Estimated by a model fitted to DFT

Ni(111)/La2BiO2(103) junction by estimated r²SCAN+rVV10 -> W_sep 1.79 J m-2
P63mc CdBr2(0001) on P-3m1 CaCd2As2(0001) by estimated r²SCAN+rVV10 -> W_sep 0.27 J m-2
Fe3Si(111)/TaAs2(10-1) junction by estimated r²SCAN+rVV10 -> W_sep 2.7 J m-2
Ce(111) on AlF3(01−12) (rhombohedral trifluoride structure) by estimated r²SCAN+rVV10 (remark: this method failed a lab check: a work of adhesion's change between two substrates) -> W_sep 1.08 J m-2
ThTe(110)/Zr5Ge3(10-10) junction by estimated r²SCAN+rVV10 -> W_sep 2.64 J m-2
Ru(0001) on Mo-ended MoB2(0001) (rhombohedral MoB2 structure) by estimated r²SCAN+rVV10 (remark: this method has passed no lab check, and failed one on pairs that react) -> W_sep 5.48 J m-2
AlInP2(100) [zincblende (110)]/Ge2ON2(110) junction by estimated r²SCAN+rVV10 -> W_sep 1.64 J m-2
Be(10-10)/Pa(110) junction by estimated r²SCAN+rVV10 -> W_sep 3.4 J m-2
LaMg(111)/ZrRu(100) junction by estimated r²SCAN+rVV10 -> W_sep 3.8 J m-2
I41/amd Mo2N(001) on Fd-3m LaMg2(100) by estimated r²SCAN+rVV10 -> W_sep 2.76 J m-2
PdGa(111)/Bi(0001) junction by estimated r²SCAN+rVV10 -> W_sep 1.29 J m-2
Cu2SiS3(010)/MgCl2(0001) junction by estimated r²SCAN+rVV10 -> W_sep 0.17 J m-2
Nb3B4(001)/Ni2In3(0001) junction by estimated r²SCAN+rVV10 -> W_sep 2.93 J m-2
film of La(001) on C49-type HfSi2(101) by estimated r²SCAN+rVV10 (remark: this method has passed no lab check, and failed one on pairs that react) -> W_sep 2.51 J m-2
MgAg(111)/Ho(0001) junction by estimated r²SCAN+rVV10 -> W_sep 2.44 J m-2
cubic BN(100)/Rb2PtCl6(100) junction by estimated r²SCAN+rVV10 -> W_sep 0.44 J m-2
P4/mmm TaRu(101) on F-43m GaSb(110) by estimated r²SCAN+rVV10 (remark: this method failed a lab check: work of separation) -> W_sep 2.29 J m-2
YPt3(111)/Ba3Nb2O8(0001) junction by estimated r²SCAN+rVV10 (remark: this method failed a lab check: work of separation) -> W_sep 1.26 J m-2
ZnAs2(100)/Rb2Se3(010) junction by estimated r²SCAN+rVV10 -> W_sep 0.43 J m-2
NbGe2(10-11)/SnO2(100) junction by estimated r²SCAN+rVV10 (remark: this method failed a lab check: work of separation) -> W_sep 1.68 J m-2
SrSn(111)/TcP3(100) junction by estimated r²SCAN+rVV10 (remark: this method failed a lab check: work of separation) -> W_sep 1.39 J m-2
cubic CdS(110)/RbO(011) junction by estimated r²SCAN+rVV10 -> W_sep 0.31 J m-2
Cr(110)/Ca2PI(0001) junction by estimated r²SCAN+rVV10 (remark: this method failed a lab check: work of separation) -> W_sep 0.54 J m-2
film of Ca(001) on sinoite-type Si2N2O(110) by estimated r²SCAN+rVV10 (remark: this method failed its lab check) -> W_sep 2.36 J m-2
Im-3m Mo(110) on I4/mcm W5Si3(100) by estimated r²SCAN+rVV10 -> W_sep 3.54 J m-2
MgAu(110)/Si(111) junction by estimated r²SCAN+rVV10 (remark: this method failed a lab check: work of separation) -> W_sep 2.35 J m-2
Pt(110)/Mo3Al2C(110) junction by estimated r²SCAN+rVV10 -> W_sep 5.78 J m-2
Hf3Si2(100)/FeNi3(100) junction by estimated r²SCAN+rVV10 -> W_sep 4.4 J m-2
film of CuAu(101) on orthorhombic perovskite-type NaTaO3(120) by estimated r²SCAN+rVV10 (remark: this method failed a lab check: a work of adhesion's change between two substrates) -> W_sep 0.55 J m-2
Pt2Si(112)/ZrGeTe4(010) junction by estimated r²SCAN+rVV10 (remark: this method failed a lab check: work of separation) -> W_sep 0.83 J m-2
P21 HfZrO4(102) [ferroelectric hafnia (210)] on R-3c CaCO3(10-11) by estimated r²SCAN+rVV10 -> W_sep 1.55 J m-2
R-3m Y2C(10-14) on P63/mmc PtSb(10-11) by estimated r²SCAN+rVV10 -> W_sep 2.84 J m-2